Learned estimates of DFT results:

When DyPtAl (P-62m) is calculated with ML-DFT (r2SCAN), the density is 11 g/cm³.
When CaLaNi4Ge2 (P-6m2) is calculated with ML-DFT (r2SCAN), the largest atomic moment is 0.15 μB.
We ran ML-DFT (r2SCAN) on LuMnGa42Mo8 (P-3m1) and found that its transverse sound speed is 2.9 km/s.
We ran ML-DFT (r2SCAN) on Mg4V4PtRh7 (P2_1/c) and found that its interband ε2 (0.75 eV) is 57.
When KAgCu2Cl4 (I222) is calculated with ML-r²SCAN and r²SCAN+rVV10, the highest polar longitudinal frequency is 315 cm-1.
When KY2BiTe5 (R-3m) is calculated with ML-r²SCAN shifted to the HSE06 gap + SOC, the predicted onset above band gap is 0.17 eV.
We ran ML-r²SCAN+rVV10 and r²SCAN on RbTaSe3 (C2/m) and found that its electron Frohlich coupling is 2.1.
We ran ML-DFT (r2SCAN) on TiAu4In (P6/mmm) and found that its interband ε2 (3 eV) is 16.
When Ni6RhAl (P4/mmm) is calculated with ML-DFT (r2SCAN), the Young's modulus is 248 GPa.
When BaNbV2O8 (P-3m1) is calculated with ML-r²SCAN+U, the elastic constant (C44) is 27 GPa.
When Sc6C2PBi3 (Pbcm) is calculated with ML-DFT (r2SCAN), the absorption of a small sphere in water (700 to 1350 nm) is 6.1 μm²/μm³.
When Ca2Bi2O(O2)3 (P4/nmm) is calculated with ML-r²SCAN+rVV10, the Young's modulus is 159 GPa.